ML-r²SCAN+rVV10 predicts that the NaCdBSe₃(113̄) surface [No. 14] has a surface energy σ of 0.3 J m⁻².
ML-r2SCAN gives the Rh₃Sn₂Bi(112̄0) surface [No. 191] a surface energy σ of 1.3 J m⁻².
ML-r2SCAN predicts that the (001) surface of Sr2Mn2OSe2F2 [I4/mmm] has a surface energy σ of 0.6 J m⁻².
ML-r2SCAN predicts that the V₅RuGe₃(101̄0) surface [No. 193] has a surface energy σ of 1.8 J m⁻².
ML-r²SCAN+rVV10 gives the AgCu₃TiTe₄(111) surface [No. 215] a surface energy σ of 0.7 J m⁻².
ML-r2SCAN predicts that the Mn₃Os(101̄0) surface [No. 194] has a surface energy σ of 2.0 J m⁻².
ML-r²SCAN+rVV10 predicts that the MgBeSn₂P₄(110) surface [No. 82] has a surface energy σ of 1.0 J m⁻².
ML-r2SCAN predicts that the MgW₂O₅(023) surface [No. 63] has a surface energy σ of 1.1 J m⁻².